# Estimates from a network trained on simulations for known or invented materials (not first-principles results)

Within ML-r²SCAN with HSE06 band edges, As replacing Se (As_Se) in PtGeSe in Pca2_1 (optimal growth conditions for forming the defect) (remark: further charges may be stable) is found to have an E_form (E_F at midgap) of 0.49 eV.
monolayer PbI2 on In(101) was studied in ML-r²SCAN+rVV10 with HSE06 band edges (remark: this method failed a lab check), where its barrier height Φ_Bn equals -0.26 eV.
Within ML-r²SCAN, carbon in tungsten at 800 K is found to have a Gibbs free energy of grain boundary segregation of -2.80 eV.
YAgRbTe3 in Cmcm was studied in ML-r²SCAN+rVV10, where its heat of formation equals -1.07 eV atom⁻¹.
Within ML-r²SCAN+U+rVV10, the GaOF(001) surface in Pmmn (from the bulk band edges) is found to have an IP of 9.27 eV.
Within ML-r²SCAN+rVV10 with HSE06 band edges, antisite Mg on the Si sublattice (Mg_Si) in MgAg2SiTe4 in I-42m (optimal growth conditions for forming the defect) (remark: further charges may be stable) is found to have an E_form (E_F at midgap) of 0.98 eV.
Within ML-HSE06, the Mg2Rb2AsPO8(001) surface in Pnma (from the bulk band edges) is found to have an IP of 6.81 eV.
A neutral O vacancy in BaNd2In2O7 in P42/mnm (O-rich) was studied in ML-r²SCAN, where its defect formation energy equals 4.72 eV.
SrIn2P2(0001) on top of hexagonal gallium nitride (10-10) was studied in ML-r²SCAN+rVV10 with HSE06 band edges, where its VBO (SrIn2P2 relative to GaN) equals 1.85 eV.
Ti2GaSi in Pmma was studied in ML-GGA-PBEsol, where its bulk resistivity at room temperature equals 25.2 μΩ·cm.
Within ML-r²SCAN, the Pd4BaSi2(110) surface in P4_2/mnm is found to have a specific surface energy of 0.90 J/m2.
FeThO3 in Pnma was studied in ML-r²SCAN+U, where its G-modulus equals 60 GPa.